Machine-learning estimates, not calculations

estimated r2SCAN predicts that the F_O–V_O complex in charge state +1 in TiO2 (P42/mnm) (rutile) has a migration barrier of 1.85 eV.